Machine-learning estimates, not calculations

surrogate r2SCAN+rVV10 predicts that Mo₂C(101) covered by Co₂FeAl(111) has a work of separation of 4.9 J/m².

surrogate r2SCAN+rVV10 predicts that InVO₄(010) covered by MoP(0001) (remark: this method failed a lab check: work of separation) has a work of separation of 2.7 J/m².

surrogate r2SCAN+rVV10 gives SrZn₂P₂(101̄1) covered by NdS₂(100) a work of separation of 0.9 J/m².

surrogate r2SCAN+rVV10 predicts that Ce(001) on Si2N2O(110) (sinoite structure) (remark: this method failed its lab check) has a work of separation of 2.5 J/m².